ML-r2SCAN meta-GGA predicts that AlB₇As₈ in P2₁/m, monoclinic has a dimensionless Fröhlich coupling strength for electrons of 0.0204.

ML-r²SCAN+rVV10 gives non-crystalline Hf₀.₅₅Zn₀.₄₅O₁.₅₅ (remark: a learned potential made the glass) an avg. CN of cations of 5.44.

ML-r²SCAN+U gives Ni2SnO5 in Pmmn a width of the widest forbidden frequency range between phonon bands of 20 cm-1.

ML-r²SCAN+SOC gives Nb₂Co₂AlSb in P-1, triclinic a spin splitting of the valence band of 0.00 meV.

ML-r²SCAN+U shifted to the HSE06 gap gives LaGdAlBiO6 in P-1 an ideal PCE at 0.5 μm absorber thickness (direct transitions only) of 0.0 %.

ML-r2SCAN meta-GGA gives La₃PtSn₃ in C2/m, monoclinic an imaginary part of the interband dielectric function at 5 eV of 9.0.

ML-r2SCAN meta-GGA gives Ti₃Mo₂GeN₄ in P6₃/mmc, hexagonal a Young's modulus E of 319 GPa.

ML-r²SCAN+rVV10 and r²SCAN gives Li₂ScInGeSe₂S₄ in Cmc2₁, orthorhombic a max. piezo charge constant d (shear mode) of 9.3 pC/N.